Estimated by a model fitted to DFT

crystal  symmetry  case  method  remark  result
monoclinic HfO2  -  Ba_Hf-N_i complex  estimated HSE06  shallow levels aren't counted  transition level above valence band (-1/-3) 3.22 eV
ZnTe  F-43m  In_int with charge +3, zinc-blende  surrogate r2SCAN  -  migration barrier 1.24 eV